| crystal | method | remark | valence band offset E_v(film) − E_v(substrate) [eV] |
|---|---|---|---|
| P63mc BeO(10-10) on R-3m RbNdSe2(0001) | ML-r²SCAN+rVV10 with HSE06 band edges | 4f levels left out | -6.3 |